Q: What does ML-DFT (r2SCAN) give for a Pd3Cu gate electrode on a-HfO2 (remark: a learned potential made the glass; this method failed a lab check)?
A: The effective workfunction Φ_eff is 4.79 eV.

Task: estimate the ML-DFT (r2SCAN) result for a largely disordered BeMo gate electrode on a-HfO2, interfacial oxygen 2 nm⁻² (remark: a learned potential made the glass; this method failed a lab check).
Answer: effective workfunction Φ_eff 4.03 eV

Task: estimate the ML-DFT (r2SCAN) result for MoRe on amorphous Al2O3 with 7 O/nm² between them (remark: a learned potential made the glass; this method failed a lab check).
Answer: effective workfunction Φ_eff 5.07 eV

Q: What does ML-DFT (r2SCAN) give for a CrTa gate electrode on a-Al2O3 (remark: a learned potential made the glass; this method failed a lab check)?
A: The effective workfunction Φ_eff is 3.90 eV.